Surrogate-model predictions

ML-estimated r²SCAN+rVV10 predicts that Fm-3m Ni(100) on Fm-3m Rh(111) has a work of separation of 4.64 J/m².

ML-estimated r²SCAN+rVV10 gives a film of Pnma Ni3B(010) on Fm-3m Ni(110) a work of separation of 4.64 J/m².

ML-estimated r²SCAN+rVV10 gives a film of Pm-3m PdCu3(111) on P-3m1 CaCd2As2(0001) (remark: this method failed a lab check: work of separation) a work of separation of 1.57 J/m².

ML-estimated r²SCAN+rVV10 gives a film of P63/mmc Hf(0001) on I4/mcm CuAl2(110) a work of separation of 3.51 J/m².

ML-estimated r²SCAN+rVV10 predicts that a film of Cmcm YGe(010) on P63/mmc Ru(0001) has a work of separation of 3.52 J/m².

ML-estimated r²SCAN+rVV10 predicts that a film of Im-3m Na(110) on P21/m Pt6Si5(001) has a work of separation of 1.73 J/m².

ML-estimated r²SCAN+rVV10 gives a film of I41/a BaMoO4(001) on Cmcm InVO4(011) a work of separation of 0.95 J/m².

ML-estimated r²SCAN+rVV10 predicts that a film of Pm-3m ScRh3(100) on I41/a SrMoO4(101) (remark: this method failed a lab check: work of separation) has a work of separation of 0.99 J/m².

ML-estimated r²SCAN+rVV10 gives the GeO2(110) (rutile structure)–Na(110) interface (remark: this method failed a lab check: a work of adhesion's change between two substrates) a work of separation of 1.54 J/m².

ML-estimated r²SCAN+rVV10 gives F-43m GaAs(100) on I-4 ZnIn2Se4(100) a work of separation of 2.66 J/m².

ML-estimated r²SCAN+rVV10 gives K(110) on B-ended ZrB2(0001) (aluminium diboride structure) (remark: this method has passed no lab check, and failed one on pairs that react) a work of separation of 2.07 J/m².

ML-estimated r²SCAN+rVV10 gives a film of Pnma HfSi(001) on Fm-3m Th(100) a work of separation of 2.55 J/m².

ML-estimated r²SCAN+rVV10 gives a film of P4/mmm MnAl(001) on P63/mmc PtSb(10-10) a work of separation of 2.35 J/m².

ML-estimated r²SCAN+rVV10 gives a film of Im-3m W(110) on Pm-3m ErMg(100) a work of separation of 3.26 J/m².

ML-estimated r²SCAN+rVV10 predicts that P6/mmm LaCu2(10-11) on P63/mmc MnSb(10-10) has a work of separation of 1.79 J/m².

ML-estimated r²SCAN+rVV10 predicts that P63/mmc Dy(0001) on R-3m SmSI(0001) (remark: this method failed a lab check: work of separation) has a work of separation of 0.87 J/m².

ML-estimated r²SCAN+rVV10 predicts that P4/mbm KAlF4(001) on P41212 SiO2(100) has a work of separation of 0.49 J/m².

ML-estimated r²SCAN+rVV10 predicts that a film of I4/mcm TiSb2(101) on P4/nmm Ta2Se(001) has a work of separation of 0.53 J/m².

ML-estimated r²SCAN+rVV10 predicts that a film of P-6m2 WC(11-20) on Cmcm CsCuO(110) (remark: this method failed a lab check: work of separation) has a work of separation of 0.61 J/m².

ML-estimated r²SCAN+rVV10 gives a film of P63/mmc Tm(0001) on Pnnm NiSb2(010) a work of separation of 2.84 J/m².

ML-estimated r²SCAN+rVV10 gives P4mm BaTiO3(110) on P-4m2 InGaAs2(112) [zincblende (110)] a work of separation of 1.14 J/m².

ML-estimated r²SCAN+rVV10 gives a film of P63/mcm Hf5Si3(10-10) on Fd-3m NdMg2(111) a work of separation of 2.66 J/m².

ML-estimated r²SCAN+rVV10 predicts that a film of C2/m TiO(20-1) on C2/c Ba2ZnO3(001) (remark: this method failed a lab check: work of separation) has a work of separation of 1.29 J/m².

ML-estimated r²SCAN+rVV10 gives a film of Fd-3m MgIn2S4(100) on P4/nmm BaHI(001) a work of separation of 0.23 J/m².